Surrogate-model predictions

## tetragonal CdSnAs₂(100)/cubic CdS(110) junction
ML-predicted r²SCAN+rVV10 results
ideal work of separation (W_sep): 0.48 J/m²

## Bi(0001)/Si-terminated W5Si3-type W₅Si₃(110) stack
ML-predicted r²SCAN+rVV10 results
remark: this method has passed no lab check, and failed one on pairs that react
separation work: 0.8 J/m²

## Sr(001)/B-terminated aluminium diboride-type YB₂(0001) stack
ML-predicted r²SCAN+rVV10 results
remark: this method has passed no lab check, and failed one on pairs that react
separation work: 2.9 J/m²

## 1T-PtTe₂(0001)/tetragonal TaAs(103) junction
ML-predicted r²SCAN+rVV10 results
ideal work of separation (W_sep): 0.61 J/m²

## cubic ZrRu(100)/cubic ZrB₁₂(100) junction
ML-predicted r²SCAN+rVV10 results
ideal work of separation (W_sep): 4.59 J/m²

## hexagonal LaCu₂(0001)/cubic Nb₃Sn(111) junction
ML-predicted r²SCAN+rVV10 results
ideal work of separation (W_sep): 3.66 J/m²

## hexagonal Zr₃Al₃C₅(0001)/cubic HoTl(111) junction
ML-predicted r²SCAN+rVV10 results
ideal work of separation (W_sep): 2.15 J/m²

## cubic Ir(110)/cubic Nb₃Ge(110) junction
ML-predicted r²SCAN+rVV10 results
ideal work of separation (W_sep): 6.26 J/m²